# Estimates from a network trained on simulations (not first-principles results)

formula  symmetry  system  theory  result
orthorhombic RuAs2(010)/cubic BP(110) interface  -  -  ML-r²SCAN+rVV10 with HSE06 band edges  valence band offset (film relative to the substrate) -0.50 eV
rhombohedral Al3IrO6  R3, No. 146  (01-12) face, from the bulk band edges  ML-DFT (r2SCAN)  ionization potential (IP) 5.50 eV